The Pt_Cu–Cu_Pt double antisite in Cu2PtPd (Fm-3m) (charge: 0) was studied in ML-r2SCAN meta-GGA, where its site-exchange energy for two neighboring atoms equals 0.46 eV. The Ce_As–As_Ce double antisite in Ce3AsS3 (P2_13) (charge: 0) was studied in ML-r2SCAN meta-GGA, where its site-exchange energy for two neighboring atoms equals 5.44 eV. Within ML-r2SCAN+rVV10, the S_Ag–Ag_S double antisite in GaAgS2 (P6_3/mmc) (charge: 0) is found to have a site-exchange energy for two neighboring atoms of 2.53 eV. The Au_Zr–Zr_Au double antisite in Au4Zr (Pnma) (charge: 0) was studied in ML-r2SCAN meta-GGA, where its site-exchange energy for two neighboring atoms equals 1.47 eV.